Estimated by a model fitted to DFT

polar orthorhombic hafnium(IV) oxide, V<sub>O</sub>-mediated N<sub>O</sub> diffusion, charge state +1 by estimated r²SCAN → migration barrier 1.27 eV
4H-carborundum, He hopping between interstitial positions, charge state +2 by ML-estimated HSE06 → migration barrier 2.05 eV
rutile tin(IV) oxide, Ba hopping between interstitial positions, charge state +2 by ML-estimated r²SCAN → migration barrier 1.2 eV
β-trisilicon tetranitride, C hopping between interstitial positions, charge state -2 by estimated r²SCAN → migration barrier 1.17 eV
rhombohedral lanthanum aluminium oxide, Mo hopping between interstitial positions, charge state +2 by ML-estimated r²SCAN → migration barrier 1.7 eV
hexagonal boron nitride, Cr hopping between interstitial positions, charge state +1 by estimated r²SCAN → migration barrier 0.3 eV
anatase titanium(IV) oxide, I hopping between interstitial positions, charge state -1 by surrogate r²SCAN → migration barrier 1.11 eV
orthorhombic yttrium(III) fluoride, Sn hopping between interstitial positions, charge state 0 by ML-estimated HSE06 → migration barrier 0.71 eV
magnesium monoxide, N hopping between interstitial positions, charge state +3 by surrogate HSE06 → migration barrier 1.43 eV
θ-aluminum(III) oxide, Cd hopping between interstitial positions, charge state 0 by ML-HSE06 → migration barrier 0.6 eV
ZnSe [F-43m], Fe migration by the interstitial mechanism, zinc-blende, charge +1 by estimated r²SCAN → migration barrier 0.35 eV
zinc telluride, C hopping between interstitial positions, charge state -2 by ML-predicted r²SCAN → migration barrier 0.77 eV
aluminium arsenide, C hopping between interstitial positions, charge state +2 by estimated r²SCAN → migration barrier 1.08 eV
cadmium(II) telluride, Ar hopping between interstitial positions, charge state 0 by surrogate r²SCAN → migration barrier 0.84 eV
β-gallium sesquioxide, V<sub>O</sub>-mediated Te<sub>O</sub> diffusion, charge state +2 by ML-estimated r²SCAN → migration barrier 2.84 eV
diamond-cubic carbon, Se hopping between interstitial positions, charge state 0 by ML-estimated r²SCAN → migration barrier 4.9 eV